These calculated values have been blurred a little, so none is exact

Within approximate HSE06, Ti replacing a Zr atom next to a missing Zr atom in monoclinic ZrO2 [P21/c] (remark: the host may rearrange around Ti_Zr–v_Zr(-2); Ti_Zr–v_Zr can rearrange into a lower defect) is found to have an energy of the -2/-4 transition below the conduction band bottom of 3.81 eV.